# Machine-learning estimates for possibly hypothetical materials

Task: estimate the ML-r²SCAN with HSE06 band edges result for an oxygen interstitial (Oᵢ) in Ca₂Gd₂O₅ (space group P6₃/mmc, no. 194) (remark: further charges may be stable).
Answer: (0/+1) CTL above the VBM 0.48 eV

Q: What does ML-r²SCAN+rVV10 with HSE06 band edges give for P-3m1 TiSe2(0001) on P-421m BaS3(001) (remark: this method failed a lab check)?
A: The Schottky barrier height for electrons is 1.32 eV.

Q: What does ML-DFT-PBEsol give for Th2Zn3Ru (space group P63/mmc)?
A: The predicted Eg is 0.00 eV.

Q: What does ML-DFT-r2SCAN give for the Cr/HfSiO₄ interface (remark: a learned potential made the glass)?
A: The unrelaxed Wad is 1.92 J m-2.

Task: estimate the ML-DFT-HSE06 result for amorphous Sr47Al31Si22 oxide (remark: a learned potential made the glass).
Answer: predicted Eg including tail states 4.97 eV

Task: estimate the ML-r²SCAN+rVV10 with HSE06 band edges result for the Co(0001)/monolayer GaS junction (remark: this method failed a lab check).
Answer: Schottky barrier height for electrons 0.64 eV

Task: estimate the ML-r²SCAN with HSE06's shift result for a-Te₀.₆Sb₀.₂₈Ge₀.₁₂ (remark: a learned potential made the glass; this method failed a lab check).
Answer: predicted Tauc gap 0.61 eV

Q: What does an ML model of a learned potential give for a-Ga₀.₅₈Se₀.₂₅Ge₀.₁₁Te₀.₀₆?
A: The mass per unit volume is 4.82 g/cm³.

Task: estimate the ML model of the study of a defect (r²SCAN+rVV10, against HSE06's band edges) result for an interstitial hydrogen atom (Hᵢ) in AgCuInGaTe₄ (space group I4̄, no. 82) (remark: further charges may be stable).
Answer: energy of formation of the defect with the Fermi energy at the gap centre, in the growth limit that favours it 1.88 eV

Q: What does ML-HSE06 + spin-orbit coupling give for Al₀.₁₂₅Ga₀.₈₇₅As₀.₈₁₂₅P₀.₁₈₇₅/AlAs₁₋ₓPₓ (x = 0.0625), (001) orientation, at the in-plane lattice constant of GaP (remark: this method failed a lab check)?
A: The band offset VBM(first layer) − VBM(second layer) is 0.47 eV.

Q: What does ML-DFT-r2SCAN give for Ti5CrPd6 (space group Cmmm)?
A: The predicted Eg is 0.00 eV.

Q: What does ML-r²SCAN+rVV10 with HSE06 band edges give for GaAs(100) covered by NiSi(111), fit 2 (remark: this method failed a lab check)?
A: The Schottky barrier height for electrons is 0.88 eV.

Task: estimate the ML-r²SCAN with HSE06 band edges result for a substitutional calcium impurity at the palladium site (CaPd) in PdS (space group P4₂/m, no. 84) (at the chemical potential limit most favorable to the defect) (remark: further charges may be stable).
Answer: midgap formation energy 1.03 eV

Task: estimate the ML-r²SCAN+rVV10 result for Bi₄Se₃(0001) on top of CuGaSe₂(110) (remark: this method failed a lab check).
Answer: W_sep 0.29 J m-2

Task: estimate the ML-DFT-r2SCAN result for Sr₃Sc₁₂Ag₈B₃S₂₀ (space group I4̄2m, no. 121).
Answer: G 37.8 GPa

Task: estimate the ML-r²SCAN+rVV10 result for a-Ti₀.₅₄Si₀.₃₆B₀.₁O₁.₉₅ (remark: a learned potential made the glass).
Answer: ΔEf -3.07 eV/atom